At the ML-r2SCAN meta-GGA level, a-La–Si–Al–O (19.8 at.% La, 13.4 at.% Si, 4.1 at.% Al and 62.7 at.% O) (remark: a learned potential made the glass) shows a static relative permittivity of 15.3.